Predictions of a model fitted to DFT for possibly hypothetical materials (not simulated directly)

We ran ML-DFT (r2SCAN) on a dilute Nb solute in Au (Im-3m) and found that its solution enthalpy referenced to the pure solute element is 0.25 eV.